About these data: all values are estimated by a machine-learned model of the named method and are neither calculated nor measured. Some random noise has been added.

Surrogate HSE06 | the 1NN complex of Br on the O sublattice with an extra Sc atom between lattice sites in Cu2O (Pn-3m) | neutral-state binding energy | 0.9 eV
We consider the first-neighbour pair formed by Te on the C sublattice and Fe at an interstitial site in 3C-SiC, for which the surrogate HSE06 binding energy (separated minus paired, all defects neutral) is -0.16 eV.
According to surrogate HSE06, the neutral-pair binding energy for the 1NN complex of N occupying one P site with the Au-on-Ga substitution in zinc-blende GaP equals 0.04 eV.
The surrogate HSE06 number for the binding energy (cost of moving the two defects far apart, all species neutral) of interstitial Mn directly beside the Fe-on-C substitution in diamond is 4.8 eV.
In surrogate HSE06, the pair binding strength (energy by which the neutral pair lies below its separate neutral constituents) associated with Ta substituting for In immediately neighbouring P occupying one O site in bixbyite In2O3 is 0.4 eV.
The pair dissociation energy (energy needed to split the neutral pair into isolated neutral defects) obtained with surrogate HSE06 for the V_Ga defect in zinc-blende GaAs after capturing an interstitial Cr atom is about 4.7 eV.
The pair stabilization energy (energy saved by combining two neutral defects into a neutral complex) for the first-neighbour pair formed by the Zr interstitial and a single Au atom replacing Sr in tetragonal SrTiO3, according to surrogate HSE06, is about 5.6 eV.
For an extra Ta atom between lattice sites and the Ru_i defect on neighbouring sites in quartz-type GeO2 (remark: all defects neutral), the defect-defect binding energy at the surrogate HSE06 level of theory is about 0.86 eV.
For a pair of adjacent defects in bulk 2H-MoS2 comprising one Br atom in place of a host S atom and the Ti-on-Mo substitution, the surrogate HSE06 neutral-state binding energy is about 1.5 eV.
According to surrogate HSE06, the defect-pair binding energy (all species neutral, positive for attraction) for a pair of adjacent defects in monolayer MoTe2 comprising one Ti atom adsorbed on the sheet and Al substituting for Te equals 1.2 eV.
Checked the surrogate HSE06 defect-pair binding energy (all species neutral, positive for attraction) for Bi on the S sublattice and the O-on-S substitution on neighbouring sites in zinc-blende ZnS and got 0.05 eV.
Next is the Cl interstitial next to an interstitial Na atom in ZnSe, where surrogate HSE06 puts the association energy (energy released on pairing, with all species neutral) at about 2.26 eV.
Q: What is the surrogate HSE06 defect-defect binding energy for the nearest-neighbour configuration of As on the N sublattice and the Zn_Si substitutional defect in Si3N4 (remark: all defects neutral)? A: about 2.30 eV.
System: one Bi atom in place of a host Si atom and a single H atom replacing C side by side in 3C-SiC; functional: surrogate HSE06; pair binding energy (energy of the isolated neutral defects minus that of the neutral pair): 3.68 eV.
